ML-DFT (r2SCAN) predicts that the calcium mercury cadmium telluride Ca<sub>2</sub>HgCdTe<sub>4</sub> (I-42m) has a heat of formation of -0.95 eV per atom.

ML-DFT (r2SCAN) predicts that the (0001) facet of nickel oxide NiO (P-3m1) has a surface energy per unit area of 1.39 J/m^2.